Estimated by a model fitted to DFT

In (101) [I4/mmm] deposited on Lu2WO6 (001) [P2/c]; ML-predicted r2SCAN+rVV10 (remark: this method failed a lab check: work of separation); work of separation 0.8 J/m²
YGe (001) [Cmcm] deposited on SmRh (110) [Pm-3m]; ML-predicted r2SCAN+rVV10; work of separation 2.1 J/m²
Pm-3m HoTl(111) on Fm-3m LaN(100); ML-predicted r2SCAN+rVV10 (remark: this method failed a lab check: work of separation); work of separation 1.4 J/m²
ThRh3 (110) [Pm-3m] deposited on MoS2 (0001) [P6_3/mmc]; ML-predicted r2SCAN+rVV10 (remark: this method failed a lab check: work of separation); work of separation 1.7 J/m²
Os (0001)/VC (001) (rock salt structure); ML-predicted r2SCAN+rVV10 (remark: this method has passed no lab check, and failed one on pairs that react); work of separation 4 J/m²
Cmc21 WP2(010) on I41/a CaMoO4(101); ML-predicted r2SCAN+rVV10 (remark: this method failed a lab check: work of separation); work of separation 0.6 J/m²
Cmcm LaRh(010) on Fm-3m Rb2O(111); ML-predicted r2SCAN+rVV10 (remark: this method failed a lab check: work of separation); work of separation 0.7 J/m²
Mo3Ga (100) [Pm-3n] deposited on ScNi2 (100) [Fd-3m]; ML-predicted r2SCAN+rVV10; work of separation 5 J/m²
Ti9Se2 (100) [Pbam] deposited on CaIn2P2 (0001) [P6_3/mmc]; ML-predicted r2SCAN+rVV10 (remark: this method failed a lab check: work of separation); work of separation 2.6 J/m²
AuSn (0001) [P6_3/mmc] deposited on HfSe2 (0001) [P-3m1]; ML-predicted r2SCAN+rVV10 (remark: this method failed a lab check: work of separation); work of separation 0.6 J/m²
Ag2F (01-11) [P-3m1] deposited on HoNiSb (110) [F-43m]; ML-predicted r2SCAN+rVV10 (remark: this method failed a lab check: work of separation); work of separation 2.1 J/m²
C2/c Ba2ZnO3(001) on I-42d CdGeAs2(100); ML-predicted r2SCAN+rVV10; work of separation 1.1 J/m²
VN (100) [Fm-3m] deposited on ErMg (100) [Pm-3m]; ML-predicted r2SCAN+rVV10; work of separation 2.6 J/m²
ZrB2 (0001) [P6/mmm] deposited on ZnSe (111)A [F-43m]; ML-predicted r2SCAN+rVV10 (remark: this method failed a lab check: work of separation); work of separation 2.1 J/m²
I4/mcm Ta2B(211) on Im-3m Na(100); ML-predicted r2SCAN+rVV10; work of separation 1.3 J/m²
RbLuO2 (0001) [R-3m] deposited on VFeSb (110) [F-43m]; ML-predicted r2SCAN+rVV10; work of separation 0.5 J/m²
Pb (111)/IrO2 (110) (rutile structure); ML-predicted r2SCAN+rVV10 (remark: this method has passed no lab check, and failed one on pairs that react); work of separation 1.8 J/m²
TaB (010) [Cmcm] deposited on Ti4O5 (101) [I4/m]; ML-predicted r2SCAN+rVV10; work of separation 4.4 J/m²
Ti3InN (111) [Pm-3m] deposited on Ir2P (111) [Fm-3m]; ML-predicted r2SCAN+rVV10; work of separation 4.4 J/m²
RuO2 (110) [P4_2/mnm] deposited on NaO (10-10) [P-62m]; ML-predicted r2SCAN+rVV10 (remark: this method failed a lab check: work of separation); work of separation 1.4 J/m²
MgAu (110) [Pm-3m] deposited on Al2O3 (01-12) [R-3c]; ML-predicted r2SCAN+rVV10 (remark: this method failed a lab check: work of separation); work of separation 1.5 J/m²
PdCu3 (100) [Pm-3m] deposited on YB4 (001) [P4/mbm]; ML-predicted r2SCAN+rVV10; work of separation 3.1 J/m²
Bi2In4S9 (100) [P2_1/m] deposited on LiCl (100) [Fm-3m]; ML-predicted r2SCAN+rVV10; work of separation 0.2 J/m²
TiRu (111) [Pm-3m] deposited on Sb (01-15) [R-3m]; ML-predicted r2SCAN+rVV10; work of separation 3.7 J/m²